# Learned estimates of DFT results for materials that may not exist

formula; symmetry; functional; hole polaron mass [m_e]
monoclinic BaGe4B2Se3S6; P2_1, #4; ML-DFT (r2SCAN); 2.68
orthorhombic V3N5; Cmcm, #63; ML-DFT (r2SCAN); 0.85